Surrogate-model predictions

Formula	Theory	Remark	Work of separation [J m-2]
cubic ScSe (100)/tetragonal Bi2OS2 (001) interface	ML-r2SCAN+rVV10	this method failed a lab check: work of separation	1.11
cubic TbHg (100)/orthorhombic ScAlN2 (010) [wurtzite (10-10)] interface	ML-r2SCAN+rVV10	this method failed a lab check: work of separation	2.32
fcc Au (111)/β′-TaRu (101) interface	ML-r2SCAN+rVV10	-	3.29
rhombohedral CuInO2 (01-12)/antifluorite Mg2Si (110) interface	ML-r2SCAN+rVV10	-	1.43
D03 LaMg3 (110)/rhombohedral GeTe (11-20) interface	ML-r2SCAN+rVV10	this method failed a lab check: work of separation	1.55
Pm-3m HoTl(110) on F-43m ThNiSn(110)	ML-r2SCAN+rVV10	this method failed a lab check: work of separation	2.2
Ga(010) on NiSi2(111) (fluorite structure)	ML-r2SCAN+rVV10	this method has passed no lab check, and failed one on pairs that react	2.02
P4/mmm MnPt(001) on Fm-3m CdF2(111)	ML-r2SCAN+rVV10	this method failed a lab check: work of separation	1.27